Surrogate-model predictions

compound; method; remark; W_sep [J m-2]
TiSi2-type RuAl2(001) with a γ′-Cu3Al(100) overlayer; ML-estimated r²SCAN+rVV10; this method failed a lab check: work of separation; 3.65
NaCl-type NdS(100) with a MoSi2-type TaNi2(110) overlayer; ML-estimated r²SCAN+rVV10; -; 2.17